Machine-learning estimates, not calculations

{"compound": "Im-3m Cs(110) on Cmcm YGe(001)", "method": "ML-predicted r2SCAN+rVV10", "W_sep [J/m2]": 0.56}
{"compound": "Al4C3(0001) [R-3m]/BaF2(111) [Fm-3m] interface", "method": "ML-predicted r2SCAN+rVV10", "W_sep [J/m2]": 0.62}
{"compound": "InVO4(010) [Cmcm]/CdF2(111) [Fm-3m] interface", "method": "ML-predicted r2SCAN+rVV10", "W_sep [J/m2]": 1.18}
{"compound": "Fm-3m Ca(110) on P63/mmc AgCoO2(10-10)", "method": "ML-predicted r2SCAN+rVV10", "remark": "this method failed a lab check: work of separation", "W_sep [J/m2]": 2.95}
{"compound": "La(111)/NbC(001) (rock salt structure) interface", "method": "ML-predicted r2SCAN+rVV10", "remark": "this method has passed no lab check, and failed one on pairs that react", "W_sep [J/m2]": 2.46}
{"compound": "ErSb(100) [Fm-3m]/BaTiO3(100) [P4mm] interface", "method": "ML-predicted r2SCAN+rVV10", "remark": "this method failed a lab check: work of separation", "W_sep [J/m2]": 1.14}
{"compound": "Pb(111)/ZnO(11−20) (wurtzite structure) interface", "method": "ML-predicted r2SCAN+rVV10", "remark": "this method failed a lab check: a work of adhesion's change between two substrates", "W_sep [J/m2]": 0.73}
{"compound": "Zr3AlN(010) [Cmcm]/Nb4AlC3(0001) [P6_3/mmc] interface", "method": "ML-predicted r2SCAN+rVV10", "W_sep [J/m2]": 3.88}
{"compound": "Zn(0001)/CdF2(110) (fluorite structure) interface", "method": "ML-predicted r2SCAN+rVV10", "remark": "this method failed a lab check: a work of adhesion's change between two substrates", "W_sep [J/m2]": 0.88}
{"compound": "LaZn(100) [Pm-3m]/Sr3Ti2O7(001) [I4/mmm] interface", "method": "ML-predicted r2SCAN+rVV10", "remark": "this method failed a lab check: work of separation", "W_sep [J/m2]": 1.64}
{"compound": "LaNi2(100) [Fd-3m]/TlAlF4(001) [P4/mmm] interface", "method": "ML-predicted r2SCAN+rVV10", "remark": "this method failed a lab check: work of separation", "W_sep [J/m2]": 1.85}
{"compound": "Zr(0001)/CaCO3(10−14) (calcite structure) interface", "method": "ML-predicted r2SCAN+rVV10", "remark": "this method failed a lab check: a work of adhesion's change between two substrates", "W_sep [J/m2]": 1.1}
{"compound": "MgCu2(100) [Fd-3m]/SrZn2P2(0001) [P-3m1] interface", "method": "ML-predicted r2SCAN+rVV10", "remark": "this method failed a lab check: work of separation", "W_sep [J/m2]": 1.66}
{"compound": "CoGe(100) [C2/m]/TiC(100) [Fm-3m] interface", "method": "ML-predicted r2SCAN+rVV10", "W_sep [J/m2]": 2.48}
{"compound": "ZrC(100) [Fm-3m]/CuAu3(111) [Pm-3m] interface", "method": "ML-predicted r2SCAN+rVV10", "W_sep [J/m2]": 2.18}
{"compound": "Fm-3m Al(111) on C2/c Al2Ge2O7(100)", "method": "ML-predicted r2SCAN+rVV10", "remark": "this method failed a lab check: work of separation", "W_sep [J/m2]": 1.59}
{"compound": "Nb5B6(010) [Cmmm]/TaAs(101) [I4_1md] interface", "method": "ML-predicted r2SCAN+rVV10", "W_sep [J/m2]": 3.93}
{"compound": "YbHg(110) [Pm-3m]/Nb5Si3(110) [I4/mcm] interface", "method": "ML-predicted r2SCAN+rVV10", "W_sep [J/m2]": 2.66}
{"compound": "HfTe2(0001) [P-3m1]/CdS(10-10) [P6_3mc] interface", "method": "ML-predicted r2SCAN+rVV10", "remark": "this method failed a lab check: work of separation", "W_sep [J/m2]": 0.33}
{"compound": "Ag(111) [Fm-3m]/Ca4As2O(001) [I4/mmm] interface", "method": "ML-predicted r2SCAN+rVV10", "remark": "this method failed a lab check: work of separation", "W_sep [J/m2]": 1}
{"compound": "K3P(10-10) [P6_3/mmc]/TiO2(101) [I4_1/amd] interface", "method": "ML-predicted r2SCAN+rVV10", "W_sep [J/m2]": 0.71}
{"compound": "ZnGa2O4(100) [Fd-3m]/InAs(110) [F-43m] interface", "method": "ML-predicted r2SCAN+rVV10", "W_sep [J/m2]": 1.11}
{"compound": "BaAg5(0001) [P6/mmm]/Ag(100) [Fm-3m] interface", "method": "ML-predicted r2SCAN+rVV10", "W_sep [J/m2]": 2.04}
{"compound": "AgGaSe2(110) [I-42d]/MgSiAs2(110) [I-42d] interface", "method": "ML-predicted r2SCAN+rVV10", "W_sep [J/m2]": 1.23}